# A fitted model's guesses for real and hypothetical materials

When LiCrGeO4 in Cm is calculated with ML-r2SCAN+U, the shear modulus is 93 GPa.
We ran ML-DFT-r2SCAN on Ba4Ni8Sb6AsP in P-4m2 and found that its shear modulus is 32.3 GPa.
When Mn3Mo2PdAs3 in Cm is calculated with ML-DFT-r2SCAN, the shear modulus is 49 GPa.
When Ag2ZnSiS4 in Pc is calculated with ML-r2SCAN+rVV10, the shear modulus is 19.0 GPa.